These calculated values have been blurred a little, so none is exact

The Ti-Y pair (Ti$_{Hf}$–Y$_{Zr}$) in monoclinic HfZrO$_4$ in Pc (chemically ordered alloy) was studied in approximate HSE06 (remark: the host may rearrange around Ti_Hf–Y_Zr(+1)), where its charge-state transition level (+/0) referenced to the VBM equals 0.32 eV.
Within approximate HSE06, the Ge-N pair (Ge$_{Zr}$–N$_{O}$) in m-ZrO$_2$ is found to have a charge-state transition level (3+/+) referenced to the VBM of 2.32 eV.
The As-N pair (As$_{Ge}$–N$_{O}$) in tetragonal GeO$_2$ was studied in approximate HSE06, where its charge-state transition level (+/0) referenced to the VBM equals 1.8 eV.
The As-Mg pair (As$_{Si}$–Mg$_{Si}$) in low quartz (SiO$_2$) was studied in approximate HSE06 (remark: the host may rearrange around As_Si–Mg_Si(+1)), where its charge-state transition level (+/0) referenced to the VBM equals 1.26 eV.
Within approximate HSE06, an aluminum–oxygen divacancy (V$_{Al}$–V$_{O}$) in theta-Al$_2$O$_3$ is found to have a charge-state transition level (+/0) referenced to the VBM of 0.46 eV.
Within approximate HSE06, Ga on Si's site next to interstitial Ni in diamond cubic Si in Fd-3m is found to have a charge-state transition level (0/-) referenced to the VBM of -0.13 eV.
Within approximate HSE06, the Al-vacancy pair (Al$_{Sn}$–V$_{O}$) in tetragonal rutile SnO$_2$ is found to have a charge-state transition level (2+/+) referenced to the VBM of -0.51 eV.
Ga on Si's site next to O on C's site in 4H-SiC in P63mc was studied in approximate HSE06, where its charge-state transition level (0/-) referenced to the VBM equals 3.61 eV.
The Si-vacancy pair (Si$_{Y}$–V$_{O}$) in bixbyite Y$_2$O$_3$ was studied in approximate HSE06, where its charge-state transition level (-/3-) referenced to the VBM equals 5.56 eV.
The As-Ge pair (As$_{C}$–Ge$_{C}$) in diamond (C) was studied in approximate HSE06 (remark: As_C–Ge_C(-1) has rearranged away from the named sites; the host may rearrange around As_C–Ge_C(-1)), where its charge-state transition level (+/-) referenced to the VBM equals 4.2 eV.
The Al-In pair (Al$_{Zn}$–In$_{Zn}$) in zinc blende ZnSe in F$\bar{4}$3m was studied in approximate HSE06, where its charge-state transition level (2+/0) referenced to the VBM equals 2.87 eV.
Within approximate HSE06, the Ga-Ga pair (Ga$_{Cd}$–Ga$_{Cd}$) in sphalerite-type CdTe is found to have a charge-state transition level (2+/0) referenced to the VBM of 1.3 eV.
Si on B's site next to interstitial H in h-BN in P63/mmc was studied in approximate HSE06, where its charge-state transition level (2+/0) referenced to the VBM equals 1.58 eV.
Within approximate HSE06, a magnesium divacancy (V$_{Mg}$–V$_{Mg}$) in periclase (MgO) (remark: v_Mg–v_Mg(-4) may not be converged) is found to have a charge-state transition level (3-/4-) referenced to the VBM of 2.01 eV.
The Ti-O pair (Ti$_{Hf}$–O$_{i}$) in polar orthorhombic HfO$_2$ in Pca2$_1$ was studied in approximate HSE06 (remark: Ti_Hf–O_i(-6) may not be converged), where its charge-state transition level (4-/6-) referenced to the VBM equals 5.81 eV.
Within approximate HSE06, C on the S site in 2H-MoS$_2$ is found to have a charge-state transition level (0/-) referenced to the VBM of 0.97 eV.